Estimates for ideal, clean interfaces

- Cu₃Au (100) deposited on cubic C (100): ML-r2SCAN+rVV10 (remark: this method failed a lab check: work of separation) work of separation 4.01 J/m²
- Co₂B (101) deposited on LaOF (100): ML-r2SCAN+rVV10 (remark: this method failed a lab check: work of separation) work of separation 1.08 J/m²
- Pnma MoGe2(001) on Pnma Ni3B(001): ML-r2SCAN+rVV10 work of separation 4.1 J/m²
- Y₅Ge₃ (0001) deposited on Zr (0001): ML-r2SCAN+rVV10 work of separation 2.78 J/m²
- ZrC (100) deposited on SmRh (111): ML-r2SCAN+rVV10 work of separation 2.77 J/m²
- MgSe (100) deposited on MgIn₂S₄ (100): ML-r2SCAN+rVV10 work of separation 0.4 J/m²
- Li₂Te (110) deposited on cubic ZnS (110): ML-r2SCAN+rVV10 work of separation 0.42 J/m²
- Ca (111) deposited on TaB (111) (CrB type): ML-r2SCAN+rVV10 (remark: this method has passed no lab check, and failed one on pairs that react) work of separation 2.41 J/m²
- Zn (0001) deposited on NbSi₂ (101̄1): ML-r2SCAN+rVV10 work of separation 2.21 J/m²
- Ir (111) deposited on Si₃N₄ (101̄0) (α-silicon nitride structure): ML-r2SCAN+rVV10 (remark: this method failed its lab check) work of separation 2.59 J/m²
- Os (0001) deposited on Sc-terminated ScB₂ (112̄1) (aluminium diboride type): ML-r2SCAN+rVV10 (remark: this method has passed no lab check, and failed one on pairs that react) work of separation 3.08 J/m²
- ThN (111) deposited on FeAl₃Si₂ (100): ML-r2SCAN+rVV10 work of separation 2.8 J/m²